Values estimated by a neural network for possibly hypothetical materials (not first-principles results)

ML-HSE06 run on amorphous Ge53Ga12Se35 (remark: a learned potential made the glass) finished: estimated E_g excluding tail states = 1.70 eV
ML-r2SCAN run on monoclinic manganese metagermanate (#15), neutral oxygen vacancy, O-rich finished: energy of formation = 3.38 eV
ML-r2SCAN+rVV10 run on RbSbS2 (P321), temperature: 300 finished: average lattice thermal conductivity κ_L at 300 K without isotope scattering (Boltzmann transport equation, r2SCAN) = 0.61 W/m·K
ML-r2SCAN run on In4SeS3 (P-1) finished: electronic dielectric permittivity ε_el (r2SCAN meta-GGA) = 7.62
ML-r2SCAN with HSE06's shift run on amorphous Al91La9 oxide (remark: a learned potential made the glass; this method failed a lab check) finished: estimated optical gap E_opt from Tauc extrapolation = 6.28 eV
ML-r2SCAN+rVV10 run on orthorhombic Na₃Mg₃Tl₁₂ZnCl₂₃ (#73) finished: hole mass = 1.27 m_e
ML-r2SCAN run on ZnGa3Mn2Au6 (P-4m2), (114) surface finished: γ_surf = 0.86 J m⁻²
ML-r2SCAN run on tetragonal hafnium zirconium nickel antimonide (Hf₂ZrNi₄Sb₄) (#121), temperature: 300 K finished: lattice contribution to thermal conductivity in the isotopically pure limit = 8.3 W/m·K
ML-r2SCAN with HSE06's shift run on amorphous As15Ge11Te65Se9 (remark: a learned potential made the glass; this method failed a lab check) finished: estimated optical gap E_opt from Tauc extrapolation = 0.69 eV
ML-r2SCAN run on Y5Rh4In (P4/mmm) finished: ΔE_f = -0.81 eV/atom
ML-r2SCAN run on HfIr3 on CdSe(10-10) finished: interface energy = 0.90 J m⁻²
ML-r2SCANh run on triclinic BaZn₇Ge₈Sb₄As₁₂ (#1) finished: estimated VBM–CBM gap = 0.88 eV
ML-r2SCAN on a learned potential's paths run on triclinic Ca₃La₂Dy₂Ag₂Se₁₀ (#1), Laᵢ migration, ion charge: 1, path: the easiest finished: migration energy = 1.28 eV
ML-r2SCAN+rVV10 with HSE06 band edges run on Ga8As7P (F-43m), interstitial As (remark: further charges may be stable) finished: ε(+1/0) − E_v = 0.51 eV
ML-r2SCAN+rVV10, averaged at 300 K run on triclinic lithium niobium oxide (Li₈NbO₆) (#2) finished: ⟨m_h*⟩ = 11.1 m_e
ML-r2SCAN run on film of WIn on a-SiO₂ (remark: a learned potential made the glass) finished: work per unit area to separate the interface without relaxation = 0.09 J m⁻²